Machine-learning estimates, not calculations

| crystal | method | remark | separation work [J m-2] |
|---|---|---|---|
| PdCu3(110) on top of Pd4S(100) | ML-r2SCAN+rVV10 | - | 3.42 |
| NaCl(110) on top of GaP(110) | ML-r2SCAN+rVV10 | - | 0.71 |
| FeRh(100) on top of Nb5Se4(110) | ML-r2SCAN+rVV10 | - | 2.21 |
| YGe(010) on top of HfPdSn(110) | ML-r2SCAN+rVV10 | this method failed a lab check: work of separation | 2.4 |
| MgSiAs2(101) on top of cubic CuI(110) | ML-r2SCAN+rVV10 | - | 0.49 |
| NbPd3(101) on top of Ni3Si(110) | ML-r2SCAN+rVV10 | - | 5.54 |
| VRh3(111) on top of SrPd5(10-10) | ML-r2SCAN+rVV10 | - | 3.83 |
| ZrMo2(111) on top of YPo(100) | ML-r2SCAN+rVV10 | - | 2.41 |